Estimates, from a fitted model

ML-estimated elastic modulus E [GPa]
Ho<sub>2</sub>CdSi<sub>2</sub> is 150
La0.81Ho2.19NbO7 is 190
Cu<sub>2</sub>Ga<sub>0.04</sub>Ge<sub>0.96</sub>Se<sub>3</sub> is 56
Hf<sub>2</sub>N is 270
Ta0.1V0.9C is 460
LiCo5O8 (P4332) is 160
Ti<sub>0.74</sub>Ni<sub>0.26</sub>C<sub>0.9</sub> is 330
Ta<sub>0.37</sub>V<sub>0.63</sub>C is 490
Mn2CoBi is 90
V2.6Co0.4Si is 270
Nb<sub>2</sub>Cu is 170
Cr<sub>2</sub>C is 330
Ti<sub>0.66</sub>Hf<sub>0.34</sub>N is 440
Ta<sub>0.91</sub>V<sub>0.09</sub>C is 515
Ta<sub>3</sub>SiC<sub>2</sub> is 350
HfCdNi<sub>2</sub>Sb<sub>2</sub> (F-43m) is 130
Tl<sub>0.6</sub>Sn<sub>0.4</sub> (P6<sub>3</sub>/mmc) is 25
TiV2S7 is 55
O<sub>6</sub>SbSr<sub>2</sub>Y is 190
CaB<sub>2</sub> is 210
CNb<sub>2</sub>Se is 220
Ni<sub>0.52</sub>Au<sub>0.48</sub> is 140
Mn<sub>4</sub>Ge<sub>7</sub> is 140
Sc3AlO is 180
Ti<sub>0.55</sub>Ta<sub>0.44</sub>V<sub>0.008</sub>Zr<sub>0.002</sub>C is 516
CdAl6 is 75
La<sub>0.58</sub>Nd<sub>0.42</sub>B<sub>6</sub> is 310
Eu<sub>2</sub>Si<sub>2</sub>O<sub>7</sub> (P4<sub>1</sub>) is 160
ordered Al<sub>0.5</sub>Ga<sub>0.5</sub>Co<sub>2</sub> is 190
EuAs3O9 is 100
Ta0.54Fe0.3Al0.1552Si0.0048 is 250